## amorphous As33Se67
an ML model of a learned potential results
ρ: 4.23 g cm⁻³

## a-Y–Al–Ga–O–N (15.3 at.% Y, 13.6 at.% Al, 12.4 at.% Ga, 52.3 at.% O and 6.5 at.% N)
an ML model of a learned potential results
ρ: 4.28 g cm⁻³

## a-GaSbSe (atomic ratio Ga:Sb:Se = 20:4:76)
an ML model of a learned potential results
ρ: 4.51 g cm⁻³

## a-GeAsSbS (atomic ratio Ge:As:Sb:S = 11:15:17:57)
an ML model of a learned potential results
ρ: 3.39 g cm⁻³

## a-Si–La–Sc–O–N (25.9 at.% Si, 8.3 at.% La, 5.1 at.% Sc, 38.2 at.% O and 22.5 at.% N)
an ML model of a learned potential results
ρ: 3.78 g cm⁻³

## amorphous As55Al29Ta16 oxynitride with 30% N
an ML model of a learned potential results
ρ: 4.63 g cm⁻³

## amorphous Al51Mg27Ga22 oxide
an ML model of a learned potential results
ρ: 3.20 g cm⁻³

## a-Sc–Mg–O–N (33 at.% Sc, 13.5 at.% Mg, 34.2 at.% O and 19.2 at.% N)
an ML model of a learned potential results
ρ: 3.70 g cm⁻³